Machine-learning estimates, not calculations

Compound & Space group & Case & Functional & Remark & Result \\
\hline
monoclinic ZrO2 & P21/c & Hf on Zr's site next to W on Zr's site & ML-predicted hybrid DFT (HSE06) & shallow levels aren't counted & (+1/0) level relative to the valence band maximum 3.51 eV \\
Si-I & - & interstitial fluorine atom complexed with a beryllium substitutional & estimated hybrid DFT (HSE06) & - & association energy (neutral defects, positive if bound) 2.79 eV \\
rutile GeO2 & - & silicon substituting for germanium complexed with sodium substituting for germanium & ML-hybrid DFT (HSE06) & shallow levels aren't counted & (−2/−3) level relative to the valence band maximum 1.84 eV \\
rutile SnO2 & - & yttrium substituting for tin complexed with phosphorus substituting for oxygen & estimated hybrid DFT (HSE06) & - & association energy (P_O⁰ + Y_Sn⁻¹ ⇌ (P_O–Y_Sn)⁻¹, positive if bound) 0.05 eV \\
wurtzite ZnO & - & vacancy-assisted diffusion of substitutional titanium on zinc sites, charge state 0 & surrogate hybrid DFT (HSE06) & - & migration barrier 1.51 eV \\
alpha-quartz SiO2 & P3_221, No. 154 & interstitial potassium atom complexed with fluorine substituting for oxygen & surrogate hybrid DFT (HSE06) & shallow levels aren't counted & (+2/0) level relative to the valence band maximum 3.86 eV \\
w-AlN & - & calcium substituting for aluminum complexed with barium substituting for aluminum & estimated hybrid DFT (HSE06) & - & association energy (Ba_Al⁺¹ + Ca_Al⁺¹ ⇌ (Ba_Al–Ca_Al)⁺², positive if bound) 0.55 eV \\
zinc-blende GaP & - & tantalum substituting for gallium complexed with selenium substituting for phosphorus & estimated hybrid DFT (HSE06) & - & association energy (Se_P⁺¹ + Ta_Ga⁰ ⇌ (Se_P–Ta_Ga)⁺¹, positive if bound) 0.39 eV \\
rhombohedral LaAlO3 & R-3c & Ca on Al's site next to N on O's site & surrogate hybrid DFT (HSE06) & - & association energy (Ca_Al⁰ + N_O⁺⁴ ⇌ (Ca_Al–N_O)⁺⁴, positive if bound) 1.3 eV \\
HfO2 & Pca21 & Ti on Hf's site next to interstitial Cr & surrogate hybrid DFT (HSE06) & - & association energy (neutral defects, positive if bound) 0.99 eV \\
alpha-Ge & - & tantalum substitutional complexed with a magnesium substitutional & estimated hybrid DFT (HSE06) & - & association energy (Mg_Ge⁻² + Ta_Ge⁺¹ ⇌ (Mg_Ge–Ta_Ge)⁻¹, positive if bound) 0.78 eV \\
alpha-SnO & P4/nmm, No. 129 & magnesium substituting for tin complexed with boron substituting for tin & surrogate hybrid DFT (HSE06) & shallow levels aren't counted & (+1/−1) level relative to the valence band maximum 0.26 eV \\